AuIn3Te5 in P1 / ML-r²SCAN+rVV10 / highest lattice vibrational frequency: 189 1/cm
monoclinic BaFe3(Nb2O7)2 in P2_1/c / ML-r²SCAN+U / highest lattice vibrational frequency: 848 1/cm
orthorhombic Ba3BiO3I3 in Pnma / ML-r²SCAN+rVV10 / highest lattice vibrational frequency: 579 1/cm
tetragonal Ca4Mg6Sn5O20 (calcium magnesium tin oxide) in P4_2/mcm / ML-r²SCAN / highest lattice vibrational frequency: 740 1/cm
orthorhombic BaSi6ON8 in Imm2 / ML-r²SCAN / highest lattice vibrational frequency: 1233 1/cm
PtMo2S6 in P-1 / ML-r²SCAN+U / highest lattice vibrational frequency: 467 1/cm
monoclinic Sr6MgV2O12 (strontium magnesium vanadium oxide) in C2/m / ML-r²SCAN / highest lattice vibrational frequency: 838 1/cm
Hf2Ta3C5 in C2/m / ML-r²SCAN / highest lattice vibrational frequency: 712 1/cm
monoclinic MgAuGaSe2S2 in C2 / ML-r²SCAN / highest lattice vibrational frequency: 380 1/cm
rhombohedral Au3SbS3 in R3c / ML-r²SCAN+rVV10 / highest lattice vibrational frequency: 363 1/cm
CaZrGe2O7 in C2 / ML-r²SCAN / highest lattice vibrational frequency: 931 1/cm
orthorhombic Ca2Bi2O7 (calcium bismuth oxide) in Imma / ML-r²SCAN / highest lattice vibrational frequency: 715 1/cm
monoclinic Sr3Ca6Fe7MoO22 in P2/m / ML-r²SCAN+U / highest lattice vibrational frequency: 777 1/cm
rhombohedral Ba2Y2NiTe2O12 in R-3 / ML-r²SCAN+U / highest lattice vibrational frequency: 739 1/cm
monoclinic SbScSe3 in P2_1/m / ML-r²SCAN+rVV10 / highest lattice vibrational frequency: 291 1/cm
Co(H2PO2)2 in R-3 / ML-r²SCAN / highest lattice vibrational frequency: 2603 1/cm